Estimates, from a fitted model

Table. ML-estimated θ_D [K].
Co1.8275Pd0.3225Ir5B2: 314
SrAlInAgP3: 310
CeSi2Mo2N: 419
CdSnSb2: 197
DyV6Ge6: 508
MgSnP2: 346
Sb4Ir: 258
V6Ir6C: 388
Na1.92K0.08SbAu: 177
LuPd2Mg: 222
Pr0.9702Yb0.0098Sb0.81Te1.21: 217
Ba5Cu4Ag3As7: 240
Re3Ge6Ga (No. 63): 412
Pb0.35Sn0.105Si0.245In0.3Te: 150
Mg1.97Li0.03Ge0.14Sn0.86: 354
S0.4Te0.6 (No. 166): 165
K2Co2.96Rh0.04As3: 248
LaPtGe3: 278
Mn3Pd5: 312
AuO: 185
CrAlNi2: 375
Ni0.2V0.8Co3 (No. 221): 503
AgNiSi3: 408
P63/m YSi2Fe3: 498
Mo3Sb: 373
Zn3SbPd2: 260
CaAg2Se2: 213
NbMo6O8 (No. 148): 449
Rb0.95Na0.05 (No. 141): 59.7
Pr2Si2.5Al0.4O3.5N3.6: 523
Ba2CaTe0.66W0.34O6: 413
YFeNi: 296